Machine-learning estimates, not calculations

According to ML-hybrid DFT (HSE06), interstitial H next to interstitial N in HfO2 (Pca21) (remark: shallow levels aren't counted) has a transition level ε(4+/3+) measured from the VBM of 1.13 eV. At the ML-predicted hybrid DFT (HSE06) level, the Cu–Na complex (Cu_i–Na_i) in cubic cadmium(II) telluride (remark: shallow levels aren't counted) shows a transition level ε(2+/0) measured from the VBM of 1.45 eV. According to estimated hybrid DFT (HSE06), K on Al's site next to interstitial vanadium (V, which isn't a vacancy) in theta-Al2O3 (C2/m) (remark: shallow levels aren't counted) has a transition level ε(0/1-) measured from the VBM of 4.66 eV. According to ML-hybrid DFT (HSE06), Cu on Si's site next to Pt on C's site in 4H-SiC (P63mc) (remark: shallow levels aren't counted) has a transition level ε(3+/1+) measured from the VBM of 0.41 eV. According to estimated hybrid DFT (HSE06), the C–F complex (C_Y–F_O) in cubic yttrium sesquioxide (remark: shallow levels aren't counted) has a transition level ε(2+/0) measured from the VBM of 3.83 eV. According to estimated hybrid DFT (HSE06), the B–Ca complex (B_N–Ca_B) in h-boron nitride (P63/mmc) (remark: shallow levels aren't counted) has a transition level ε(0/1-) measured from the VBM of 3.44 eV. At the ML-predicted hybrid DFT (HSE06) level, Al on Ga's site next to Re on Zn's site in InGaZnO4 (P2/m) (an ordered alloy) (remark: shallow levels aren't counted) shows a transition level ε(2+/1+) measured from the VBM of 2.62 eV. At the estimated hybrid DFT (HSE06) level, a vacancy of Si next to interstitial Be in alpha-quartz SiO2 (P3221) (remark: shallow levels aren't counted) shows a transition level ε(2-/3-) measured from the VBM of 7.24 eV. At the ML-estimated hybrid DFT (HSE06) level, In on Ga's site next to a vacancy of N in wurtzite GaN (P63mc) (remark: shallow levels aren't counted) shows a transition level ε(0/1-) measured from the VBM of 3.19 eV. According to ML-predicted hybrid DFT (HSE06), the As–C complex (As_Al–C_N) in w-aluminium nitride (remark: shallow levels aren't counted) has a transition level ε(0/1-) measured from the VBM of 3.96 eV. At the ML-predicted hybrid DFT (HSE06) level, Ag on Si's site next to Hf on Si's site in β-Si3N4 (P63/m) (remark: shallow levels aren't counted) shows a transition level ε(0/1-) measured from the VBM of 0.89 eV. According to ML-estimated hybrid DFT (HSE06), the Nb–P complex (Nb_Si–P_Si) in diamond cubic elemental silicon (remark: shallow levels aren't counted) has a transition level ε(2+/1+) measured from the VBM of 0.35 eV.